# ML estimates for known or invented materials

Th3Fe2Si4 (C2/m, #12) was studied in ML-r2SCAN, where its Poisson ratio equals 0.25.